Learned estimates of DFT results for known or invented materials.

* Ni2Cu3Zn3 (I-43m, No. 217): ML-DFT (r2SCAN) shear elastic modulus 52 GPa
* Li2V3Si3O10 (C2/c): ML-r²SCAN+U shear elastic modulus 66 GPa
* Ba3Sr3Ni6As7 (P42/mmc): ML-r²SCAN+rVV10 shear elastic modulus 35.1 GPa
* Mn3Al11CrO22 (R-3m, No. 166): ML-r²SCAN+U shear elastic modulus 106 GPa